According to ML-r²SCAN with HSE06 band edges, N_Cu in wurtzite-stannite Cu2Se4SiZn (remark: further charges may be stable) has an E(1+/0) - E_VBM of 0.3 eV.

At the ML-HSE06 level, NiCr3(OH)6Cl2 (R-3m) shows a high-frequency relative permittivity of 3.2.

According to ML-r²SCAN, FeGeRuV (F-43m) (remark: without LO-TO splitting) has a highest-frequency Γ mode without LO–TO splitting of 258 1/cm.

At the ML-r²SCAN level, CsBeSbS3 (Cmcm) shows an effective mass of electrons of 0.5 m0.

According to ML-r²SCAN+rVV10 with HSE06 band edges, hexagonal BN (0001) on top of GaAs (100) has a valence band lineup (BN measured from GaAs) of -2.5 eV.

At the ML-HSE06 level, SiYAlOx glass (Si:Y:Al = 42:38:20) (remark: a learned potential made the glass) shows a predicted band gap E_g including band-tail states of 5.7 eV.

At the ML-HSE06 level, Tl_Hg in HgSe4SnTl2 (I-42m) (remark: further charges may be stable) shows an E(0/1−) - E_VBM of 0.4 eV.

At the ML-r²SCAN level, the (101) surface of GaBe2 (I4/mmm) shows a work function Φ of 4.4 eV.

According to ML-r²SCAN, Ge2Ho2O7 pyrochlore (at 300 K) has a monoisotopic lattice thermal conductivity of 6 W m-1 K-1.

According to ML-r²SCAN+rVV10, As3Ba8K4O4Sb (P1) has a m_h* of 1.2 m0.

At the ML-r²SCAN level, O8V2Zn3 (P-1) shows an effective mass of electrons of 5 m0.

At the ML-r²SCAN with HSE06 band edges level, a Sn contact on β-Ga2O3 (100) (remark: this method failed a lab check) shows a φ_Bn of 0.6 eV.